Estimates, from a fitted model

ML-estimated hardness [GPa]:
Sc2SbPd5Rh, 4.3
GePdO, 6.9
Nb0.76Zr0.24, 2.3
Eu$_{0.25}$Ca$_{0.75}$O$_{0.96}$, 6.8
B$_{2}$Mo$_{0.77}$Nb$_{0.23}$, 21
ScRh$_{3}$B$_{0.7}$C$_{0.3}$, 9
Mg21B25 (R-3c), 10
Al4InTb, 3.3